## RbZn4As2P(1 0 2) slab (space group P4/mmm, No. 123)
ML-DFT-r2SCAN results
surface energy γ: 0.36 J m⁻²

## Zr2Zn3Fe3SnPb (space group P4/mmm), (112) surface
ML-DFT-r2SCAN results
surface energy γ: 1.21 J m⁻²

## Ca3O3Ge2(0 2 1) slab (space group Cmcm, No. 63)
ML-DFT-r2SCAN results
surface energy γ: 0.71 J m⁻²

## La3Sc7Zn6Ge12Au8(11-24) slab (space group P6/mmm, No. 191)
ML-r²SCAN+rVV10 results
surface energy γ: 1.29 J m⁻²

## Li3FeO3(0 1 3) slab (space group Pnma, No. 62)
ML-r²SCAN+rVV10 results
surface energy γ: 1.07 J m⁻²

## ScWMo2C3(01-13) slab (space group P3m1, No. 156)
ML-DFT-r2SCAN results
surface energy γ: 2.30 J m⁻²

## BaPr2NiO5(0 1 3) slab (space group Immm, No. 71)
ML-r²SCAN+rVV10 results
surface energy γ: 1.18 J m⁻²

## Ge2SbAs3(12-32) slab (space group P-3m1, No. 164)
ML-r²SCAN+rVV10 results
surface energy γ: 0.47 J m⁻²

## CoPd6Cu(3 1 1) slab (space group Fm-3m, No. 225)
ML-DFT-r2SCAN results
surface energy γ: 1.71 J m⁻²

## ZnCr2Ga5C5(1 1 1) slab (space group P4/mmm, No. 123)
ML-DFT-r2SCAN results
surface energy γ: 0.86 J m⁻²

## Pt2Mg(10-11) slab (space group P-3m1, No. 164)
ML-DFT-r2SCAN results
surface energy γ: 1.64 J m⁻²

## CaMnHf2Se6 (space group P2/m), (111) surface
ML-r²SCAN+rVV10 results
surface energy γ: 0.57 J m⁻²